Surrogate-model predictions

formula & method & remark & interfacial work of separation [J m⁻²] \\
\hline
trigonal Ag2F(10-10) covered by cubic RuAl(110) & estimated r²SCAN+rVV10 & - & 2.3 \\
orthorhombic Rh2S3(010) covered by C15 PrMg2(110) & estimated r²SCAN+rVV10 & this method failed a lab check: work of separation & 3.2 \\
P63/mmc PdTe(10-10) on P63/mmc MnSb(10-10) & estimated r²SCAN+rVV10 & - & 1.6 \\
MoN(0001) (δ-MoN type)/Ca(001) interface & estimated r²SCAN+rVV10 & this method has passed no lab check, and failed one on pairs that react & 3 \\
I41/amd Mo2N(100) on P-3m1 BaMg2P2(0001) & estimated r²SCAN+rVV10 & this method failed a lab check: work of separation & 1.6 \\
Pm-3m NiAl(110) on Fm-3m Ag(110) & estimated r²SCAN+rVV10 & - & 2.5 \\
cubic SnF3(110) covered by orthorhombic TiSi(110) & estimated r²SCAN+rVV10 & this method failed a lab check: work of separation & 1.5 \\
tetragonal ZrH2(101) covered by fcc Pd(100) & estimated r²SCAN+rVV10 & - & 3.8 \\